A fitted model's guesses (not calculations):

[ML-r²SCAN] Pd₄Mn₅H₂ in C2/m, No. 12: unscreened Drude ħω_p = 2.9 eV
[ML-r²SCAN] Cs₃Pt₂Se₄ in C2/c, No. 15: unscreened Drude ħω_p = 1.2 eV
[ML-r²SCAN] V2MnRh3 in Pmma: unscreened Drude ħω_p = 4.1 eV
[ML-r²SCAN] Nb4Mo3Mn in R-3: unscreened Drude ħω_p = 4.7 eV
[ML-r²SCAN] Y4PdAu3 in Pmmm: unscreened Drude ħω_p = 5.4 eV
[ML-r²SCAN] CrGa3 in C2/m: unscreened Drude ħω_p = 2.7 eV
[ML-r²SCAN] SrLaNi₄ in Imm2, No. 44: unscreened Drude ħω_p = 2.8 eV
[ML-r²SCAN] W₅Pt in P4/mmm, No. 123: unscreened Drude ħω_p = 5.0 eV
[ML-r²SCAN] Er2Au2Pt in P42/mnm: unscreened Drude ħω_p = 3.6 eV
[ML-r²SCAN] Be₃PdN in Pm3̄m, No. 221: unscreened Drude ħω_p = 5.7 eV
[ML-r²SCAN] Zr12In3Ga in P4/mmm: unscreened Drude ħω_p = 3.3 eV
[ML-r²SCAN] In₅ScSb₆ in C2/m, No. 12: unscreened Drude ħω_p = 4.4 eV